Surrogate-model predictions

ML-r²SCAN+rVV10 predicts that Fm-3m LaSe(100) on Pbcn Mo2C(101) has a work of separation of 2.11 J/m².
ML-r²SCAN+rVV10 predicts that a cubic BaMoO$_{3}$ (110)/tetragonal Cu$_{2}$CdGeSe$_{4}$ (001) stack (remark: this method failed a lab check: work of separation) has a work of separation of 0.62 J/m².
ML-r²SCAN+rVV10 predicts that a hexagonal AuSn (0001)/B32 LiGa (110) stack has a work of separation of 2.04 J/m².
ML-r²SCAN+rVV10 predicts that a FeSi-type PdGa (100)/hexagonal Hf (10$\bar{1}$1) stack has a work of separation of 3.34 J/m².
ML-r²SCAN+rVV10 predicts that I-42m Cu2ZnGeSe4(103) on F-43m AlAs(110) has a work of separation of 0.69 J/m².
ML-r²SCAN+rVV10 predicts that a tetragonal NbP (001)/tetragonal Ag$_{2}$BaGeS$_{4}$ (100) stack (remark: this method failed a lab check: work of separation) has a work of separation of 2.23 J/m².
ML-r²SCAN+rVV10 gives a Chevrel-phase Mo$_{3}$Te$_{4}$ (01$\bar{1}$2)/tetragonal V$_{3}$B$_{2}$ (201) stack a work of separation of 1.62 J/m².
ML-r²SCAN+rVV10 gives an AlB2-type YbSi$_{2}$ (10$\bar{1}$1)/loellingite FeAs$_{2}$ (001) stack (remark: this method failed a lab check: work of separation) a work of separation of 2 J/m².